ML-r2SCAN+rVV10 gives Ba2Al2Te5 (R-3m) (at 300 K) an off-diagonal contribution to lattice thermal conductivity in percent of 14.6. ML-r2SCAN gives orthorhombic Sr₂HfO₄ (Pbca, orthorhombic) (at T = 300 K) an off-diagonal contribution to lattice thermal conductivity in percent of 15.9. ML-r2SCAN predicts that tetragonal ZnCd₂Si₃N₆ (I4/m, tetragonal) (at T = 300 K) has an off-diagonal contribution to lattice thermal conductivity in percent of 3.5. ML-r2SCAN+U predicts that rhombohedral Ca₃MgTiO₆ (R-3c, rhombohedral) (at T = 300 K) has an off-diagonal contribution to lattice thermal conductivity in percent of 20.1. ML-r2SCAN predicts that SrSnIrO6 (P-31c) (at 300 K) has an off-diagonal contribution to lattice thermal conductivity in percent of 3.8. ML-r2SCAN+U predicts that CaNi2O3(O2) (Pmmn) (at 300 K) has an off-diagonal contribution to lattice thermal conductivity in percent of 3.5. ML-r2SCAN+U gives trigonal CrInAsS₃O₃ (P-3m1, trigonal) (at T = 300 K) an off-diagonal contribution to lattice thermal conductivity in percent of 6.1. ML-r2SCAN predicts that trigonal Li₄Rh₂Se₂O₉ (P-3, trigonal) (at T = 300 K) has an off-diagonal contribution to lattice thermal conductivity in percent of 8.9. ML-r2SCAN gives orthorhombic Sm(OF)₂I (Pnma, orthorhombic) (at T = 300 K) an off-diagonal contribution to lattice thermal conductivity in percent of 11.0. ML-r2SCAN+U gives Ra2Mo3O8 (P63mc) (at 300 K) an off-diagonal contribution to lattice thermal conductivity in percent of 8.4. ML-r2SCAN+rVV10 predicts that monoclinic GeSeS₃ (Pc, monoclinic) (at T = 300 K) has an off-diagonal contribution to lattice thermal conductivity in percent of 8.8. ML-r2SCAN+rVV10 gives monoclinic NbOCl₃ (C2, monoclinic) (at T = 300 K) an off-diagonal contribution to lattice thermal conductivity in percent of 6.4. ML-r2SCAN gives hexagonal Rb₃Ir₂H₉ (P6₃/mmc, hexagonal) (at T = 300 K) an off-diagonal contribution to lattice thermal conductivity in percent of 10.7. ML-r2SCAN+U gives triclinic CsFeO₂ (P1, triclinic) (at T = 300 K) an off-diagonal contribution to lattice thermal conductivity in percent of 19.2. ML-r2SCAN gives triclinic CuZn₃InS₅ (P1, triclinic) (at T = 300 K) an off-diagonal contribution to lattice thermal conductivity in percent of 1.3. ML-r2SCAN+rVV10 gives orthorhombic BaMgSnSb₂ (Cmc2₁, orthorhombic) (at T = 300 K) an off-diagonal contribution to lattice thermal conductivity in percent of 7.6.